ML estimates for possibly hypothetical materials (not simulated directly)

We ran ML-r2SCAN+rVV10 with HSE06 band edges on the VTe<sub>2</sub>–antimonene monolayer interface (remark: this method failed a lab check) and found that its electron barrier is 1.23 eV.